Values estimated by a neural network for materials that may not exist (not calculations)

We ran ML-r2SCAN+rVV10 on Fm-3m Al(100) on Cmc21 Si2N2O(010) (remark: this method failed a lab check) and found that its work of separation is 1.83 J/m². We ran ML-r2SCAN+D3 on a-As57S22Se16Ge5 (remark: a learned potential made the glass) and found that its estimated gap without tail states is 1.60 eV. We ran ML-r2SCAN+rVV10 on a-Se58Sb26La16 (remark: a learned potential made the glass) and found that its formation energy is -0.75 eV/atom. When Fm-3m LiF(100) on I-42d ZnSiAs2(100), fit 4 is calculated with ML-r2SCAN+rVV10 (remark: this method failed a lab check), the work of separation is 0.15 J/m². We ran ML-r2SCAN+rVV10 with HSE06 band edges on Fm-3m PtSn2(110) on Fm-3m LiBr(100) (remark: this method failed a lab check) and found that its electron barrier is 3.36 eV. When tetragonal CuAu14In in P4/mmm is calculated with ML-DFT-r2SCAN, the shear modulus is 18.3 GPa. When the point defect Sb_Te in rhombohedral Mg2TeSe in R3m is calculated with an ML model of the study of a defect (r2SCAN+rVV10, against HSE06's band edges) (remark: further charges may be stable), the defect's formation energy in mid-gap, under the growth that favours it is 1.06 eV. We ran ML-DFT-r2SCAN on amorphous Co52Si32B16 (remark: a learned potential made the glass) and found that its formation energy is -0.17 eV/atom. When triclinic Sr3Ca3Mn4In2Cu3Pd9 in P1 is calculated with ML-DFT-r2SCAN, the estimated band gap is 0.00 eV. When the point defect Sc_La in triclinic LaScSiO5 in P-1 (in the growth regime where the defect forms most readily) is calculated with ML-r2SCAN with HSE06 band edges (remark: further charges may be stable), the formation energy with Fermi level in mid gap is 1.15 eV. When a-ZrO2-SiO2-B2O3 (molar ratio 84.2:10.5:5.3) is calculated with ML-r2SCAN with HSE06's shift (remark: a learned potential made the glass; this method failed a lab check), the estimated Tauc gap is 5.18 eV. We ran ML-r2SCAN+rVV10 on a neutral Se vacancy in Bi2SbSe3 in P-3m1 (Se-rich) and found that its formation energy is 1.85 eV. When orthorhombic Sc4AuGaS in Cmcm is calculated with ML-DFT-r2SCAN, the plasma frequency is 1.46 eV. We ran ML-DFT-r2SCAN on a-ZrO2-SiO2-Al2O3 (molar ratio 88.2:9.2:2.6) (remark: a learned potential made the glass) and found that its static dielectric constant is 21.1. We ran ML-r2SCAN+rVV10 on amorphous Si29B71 at 2.267 g/cm³ (remark: a learned potential made the glass) and found that its Young's modulus is 189 GPa. When Fe2AlPO6 in R3 is calculated with ML-r2SCAN+U, the bulk modulus is 195 GPa.